Estimates, from a fitted model

FeAl2Se4 is characterized by a room-temperature ML-estimated melting temperature of 1752 K. Nd2Rb12Hf3Br30 is characterized by a room-temperature ML-estimated melting temperature of 1015 K.